All values below are estimates from a machine-learned model of what the named method would give, not calculations or measurements. Some random noise has been added.

In ML-r2SCAN, the work of separation (relaxed separated slabs minus the joined interface, per unit area, with the impurity on its preferred side) associated with the Cu(111)/MoSi-terminated Mo3Si(001) interface after the addition of 11.6 atoms/nm² of Ti (remark: not checked against measurements) is 2.9 J m-2.
In ML-r2SCAN, the relaxed interfacial work of separation associated with the Bi(0001)/Al-terminated V2AlC(0001) interface with H at an areal density of 12.2 nm^-2 (remark: not checked against measurements) is 0.2 J m-2.
The ML-r2SCAN number for the relaxed work of adhesion of an overlayer of AgMg(110) on baddeleyite-structured ZrO2(111) with C at a coverage of 3/4 ML at the buried interface (remark: not checked against measurements) is 0.7 J m-2.
Method: ML-r²SCAN+rVV10; property: relaxed work of adhesion; structure: Ir(111) deposited over Cl at 8.2 atoms per nm² on Ta2O5(110) (remark: this method failed a lab check: a work of adhesion's change between two substrates); value: about 0.8 J m-2.
The relaxed adhesion energy (work per area to split the interface, minimized over which surface keeps the impurity) that ML-r2SCAN assigns to the Pt(001)/PtCoO2(01-12) stack with 1/4 ML of F between the layers (remark: not checked against measurements) is 1.01 J m-2.
ML-r2SCAN interfacial work of separation (both surfaces relaxed, impurity retained by the one that binds it more strongly) for Ir(001) bonded to ReO3(110) with Cl at a dose of 2.5e14 cm^-2 in between (remark: not checked against measurements): about 0.5 J m-2.
For reference, the ML-r2SCAN relaxed work of separation (cost per unit area of detaching the film, with the impurity on the more favourable face) for Al(001) deposited over 3.7e14 B atoms per square centimetre on C54-structured TiSi2(111) (remark: not checked against measurements) is 1.8 J m-2.
In ML-r2SCAN, the interfacial work of separation associated with Pd(001) bonded to corundum-structured Al2O3(11-20) with 4.2e14 C atoms per square centimetre in between (remark: not checked against measurements) is about 0.6 J m-2.
For the In(101)/Al-terminated Ti2AlN(0001) stack with Mg at 1 monolayer coverage between the layers (remark: this method has passed no lab check, and failed one on pairs that react), ML-r²SCAN+rVV10 gives the relaxed separation work as 1.40 J m-2.
For Al(111)/VB(101) with 2.2e14 atoms/cm² of N between film and substrate (remark: not checked against measurements), we find the ML-r2SCAN relaxed work of separation to be 2.7 J m-2.
Our ML-r²SCAN+rVV10 estimate of the relaxed separation energy per unit area for an interface holding 0.20 ML of Mg between Cd(0001) and RhSi(001) (remark: this method has passed no lab check, and failed one on pairs that react) is 1.5 J m-2.
The relaxed separation energy per unit area for Si-terminated La2SiO5(010) covered first with 1.6 atoms/nm² of S and then with Ru(0001) (remark: not checked against measurements), according to ML-r2SCAN, is 0.52 J m-2.
For VSi-terminated V3Si(001) covered first with B at 1/2 monolayer coverage and then with NiAl(110) (remark: not checked against measurements), the ML-r2SCAN interfacial work of separation is about 2.92 J m-2.
